Output of a DFT surrogate (not first-principles results):

* KxNa1−xNbO3 (x = 0.5)/La0.5Bi0.5Al0.25Lu0.75O3 heterojunction on a (001) Ba0.5Ca0.5SnO3 substrate: an ML model of a dielectric-dependent hybrid+SOC (remark: this method failed a lab check) ΔE_c (La0.5Bi0.5Al0.25Lu0.75O3 relative to K0.5Na0.5NbO3) 1.73 eV
* VZn in Pm-3m: ML-GGA-PBEsol formation enthalpy 0.04 eV atom⁻¹
* copper indium ditelluride in Pmc2_1, In monovacancy: ML-HSE06 hybrid DFT (remark: further charges may be stable) ε(-/0) − E_v 0.02 eV
* BaClF in P4/nmm: ML-r2SCAN meta-GGA electron band mass 0.60 m0
* C7H15ClN2O4 in P1: ML-r2SCAN+rVV10 bulk modulus B_0 18.1 GPa
* AgTe2 in P-3m1, (0001) surface: an ML model of the study of adsorption in HSE06 (starting from r2SCAN's structures) HSE06 adsorption energy of OH 1.13 eV
* (112) CaMg5Ge2 surface in Immm: ML-r2SCAN meta-GGA work function Φ 3.78 eV
* Ca2Y6SbSe7 in P-6m2: ML-HSE06 hybrid DFT estimated E_gap 0.00 eV